ML estimates for real and hypothetical materials (not simulated directly)

With ML-DFT-HSE06, we obtain for BiScSe2 (space group R-3m, no. 166) an estimated band-gap energy of 0.00 eV.

With ML-GW (G0W0 from r2SCAN), we obtain for RbK2Na3Br6 (space group C2/m, no. 12) an estimated band-gap energy of 7.12 eV.